ML-r2SCAN meta-GGA predicts that Sr3Sb5O15 (space group P4/mbm) has a second-order elastic constant C13 of 72 GPa.
ML-r2SCAN meta-GGA gives tetragonal LaAuIr3 (space group I4mm, tetragonal) a second-order elastic constant C13 of 145 GPa.
ML-r2SCAN meta-GGA gives orthorhombic Ti4VRe3 (space group Pmmm, orthorhombic) a second-order elastic constant C13 of 136 GPa.
ML-r2SCAN meta-GGA gives monoclinic Ni3Zn2Ca2 (space group Pm, monoclinic) a second-order elastic constant C13 of 48 GPa.
ML-r2SCAN meta-GGA gives tetragonal Y28Mg8Bi4Pd3Pt21 (space group P4/mmm, tetragonal) a second-order elastic constant C13 of 71 GPa.
ML-r2SCAN meta-GGA gives tetragonal LaCaNiGa2 (space group P4/nmm, tetragonal) a second-order elastic constant C13 of 44 GPa.
ML-r2SCAN meta-GGA gives tetragonal AlHoPt2 (space group P4/mmm, tetragonal) a second-order elastic constant C13 of 119 GPa.
ML-r2SCAN meta-GGA predicts that monoclinic Y6ZrNb3Fe (space group P2_1/m, monoclinic) has a second-order elastic constant C13 of 44 GPa.
ML-r2SCAN meta-GGA predicts that hexagonal Y6PtZn2 (space group P-62m, hexagonal) has a second-order elastic constant C13 of 46 GPa.
ML-r²SCAN+rVV10 gives rhombohedral SnMn3S4 (space group R3m, rhombohedral) a second-order elastic constant C13 of 31 GPa.
ML-r2SCAN meta-GGA predicts that Ti6CoSn2 (space group P-62m) has a second-order elastic constant C13 of 87 GPa.
ML-r2SCAN meta-GGA gives Ti9Zn2Ge4Pt2Rh (space group I4/mmm) a second-order elastic constant C13 of 108 GPa.